Machine-learning estimates, not calculations

[ML-predicted HSE06] Sc2O3, Ni(i) in charge state +1, bixbyite: diffusion barrier = 1.02 eV
[ML-predicted HSE06] InGaZnO4 [P2/m], 1NN complex of an interstitial Na atom with a single As atom replacing O, an ordered alloy (remark: shallow levels aren't counted): +4/+2 ionization level above the VBM = 0.85 eV
[ML-HSE06] beta-Ga2O3, 1NN complex of one H atom in an interstitial position with substitutional As on the O site: neutral-state association energy = 2.39 eV
[surrogate HSE06] anatase TiO2 [I41/amd], complex of Y at a site normally held by Ti and a single Cr interstitial at nearest-neighbour separation: binding energy of the pair in charge state -1 = 0.18 eV
[ML-estimated r2SCAN] Si3N4 [P63/m], La migration by the interstitial mechanism, β-phase, charge +1: migration barrier = 0.35 eV
[ML-predicted r2SCAN] InGaAs2 [P-4m2], H migration by the interstitial mechanism, ordered zinc-blende, charge -1: kinetic barrier to long-range diffusion = 0.72 eV
[ML-HSE06] rhombohedral LaAlO3, Be on La's site next to Sn on La's site: charge-conserving binding energy for Be_La(+1) + Sn_La(+1) → Be_La–Sn_La(+2) = 0.49 eV
[ML-HSE06] diamond, complex of the Be-on-C substitution and the Be_C substitutional defect at nearest-neighbour separation (remark: shallow levels aren't counted): location of ε(+1/0) above the valence band edge = 0.2 eV
[ML-estimated r2SCAN] SiC [P63mc], vacancy-assisted Co on Si sites (with V_Si), q = -1, 4H: migration barrier = 3.65 eV
[ML-estimated HSE06] wurtzite GaN [P63mc], single N interstitial in the first coordination shell of one Sr atom in place of a host Ga atom: binding energy of the complex formed via Sr_Ga(-1) + N_i(+1) → Sr_Ga–N_i(0) = 0.8 eV
[surrogate HSE06] rutile SnO2 [P42/mnm], complex of substitutional Fe on the Sn site and the Ta_Sn substitutional defect at nearest-neighbour separation (remark: shallow levels aren't counted): position of the +2/+1 level above the VBM = 0.58 eV
[ML-estimated HSE06] α-quartz SiO2 [P3221], 1NN complex of a single C atom replacing O with O at an interstitial site: binding energy (attraction positive) for C_O(-2) + O_i(-2) → C_O–O_i(-4) = -2.24 eV
[surrogate HSE06] 2H-MoS2, interstitial Co atom immediately neighbouring the Ti_Mo substitutional defect: binding energy (positive if they attract) (Ti_Mo(-1) + Co_i(+1) → Ti_Mo–Co_i(0)) = 0.7 eV
[ML-estimated HSE06] cubic CaF2, Hf_Ca-Ti_Ca complex (remark: shallow levels aren't counted): transition level above valence band (+2/+1) = 7.22 eV
[ML-estimated HSE06] zinc-blende BN, nearest-neighbor pair of Si replacing a B atom and an Ag atom occupying a B site: energy released by the reaction Ag_B(0) + Si_B(+1) → Ag_B–Si_B(+1) = 0.37 eV
[ML-r2SCAN] ZnS, W(i) [+1], zinc-blende: migration barrier = 0.89 eV
[estimated HSE06] HfZrO4 [Pc], first-neighbour pair formed by substitutional Na on the Hf site and substitutional Y on the Hf site, an ordered alloy: complex binding energy for total charge +1 = 0.65 eV
[estimated HSE06] Si2N2O [Cmc21], V_N vacancy beside Cd on the Si site (remark: shallow levels aren't counted): transition level above valence band (+1/0) = 1.12 eV
[surrogate HSE06] zinc-blende GaP, Sb-on-Ga substitution and the Sc-on-Ga substitution side by side: binding energy at E_F = the valence band's top = 0.04 eV
[ML-estimated r2SCAN] cuprite Cu2O, +1 state of diffusing F interstitials: activation energy for migration = 0.78 eV
[ML-predicted HSE06] ZnTe [F-43m], vacancy left by a missing Te atom in the first coordination shell of a single S atom replacing Te (remark: shallow levels aren't counted): +2/0 level relative to the VBM = 1.01 eV
[ML-HSE06] wurtzite BeO, S_O substitutional defect directly beside a vacancy left by a missing Be atom: binding energy (positive if they attract) (S_O(0) + v_Be(0) → S_O–v_Be(0)) = 4.49 eV
[ML-HSE06] 2H-WSe2 [P63/mmc], Mg on W's site next to O on Se's site (remark: shallow levels aren't counted): 0/-1 charge-state transition energy above the VBM = 0.41 eV
[ML-predicted HSE06] monoclinic HfO2 [P21/c], I on O's site next to Nb on Hf's site (remark: shallow levels aren't counted): +8/+6 ionization level above the VBM = 0.13 eV
[ML-predicted HSE06] hexagonal La2O3 [P-3m1], nearest-neighbor pair of Re replacing a La atom and Mg at a La site: binding energy (positive if they attract) (between neutral defects) = 3.38 eV
[ML-estimated HSE06] α-quartz GeO2 [P3121], first-neighbour pair formed by a single Te atom replacing O and P occupying one Ge site: energy gain upon P_Ge(+1) + Te_O(+2) → P_Ge–Te_O(+3) = -0.9 eV
[ML-estimated HSE06] diamond cubic Si, Pd on Si's site next to interstitial Ni: binding energy associated with Pd_Si(0) + Ni_i(0) → Pd_Si–Ni_i(0) = 0.5 eV
[surrogate r2SCAN] InP [F-43m], tungsten migration by the interstitial mechanism, zinc-blende, charge +1: migration barrier = 1.09 eV
[ML-estimated HSE06] monoclinic ZrO2, nearest-neighbor pair of sulfur in place of one oxygen atom and a Cl_O substitution (remark: shallow levels aren't counted): transition level above valence band (+7/+5) = 0.83 eV
[surrogate HSE06] Ge, P_Ge–V_Ge pair, q = -1, diamond-cubic: hopping barrier for long-range diffusion = 1.6 eV
[ML-estimated HSE06] bixbyite In2O3, C_O substitutional defect paired with the Y-on-In substitution at nearest-neighbour distance: complex binding energy, C_O(+4) + Y_In(0) → C_O–Y_In(+4) = -0.2 eV
[surrogate HSE06] wurtzite ZnO [P63mc], F_i-Na_i complex: binding energy with the Fermi level at the valence band's top = 0.08 eV